Estimated by a model fitted to DFT

surrogate HSE06 predicts that the nearest-neighbour pair of a single Sc atom replacing Al and As on the O sublattice in α-Al2O3 (remark: shallow levels aren't counted) has an energy of the +3/+2 transition above the valence band top of 1.6 eV.